At the ML-HSE06 level, NaLiTiBr₆ (space group R3̄) shows an estimated energy gap of 2.73 eV.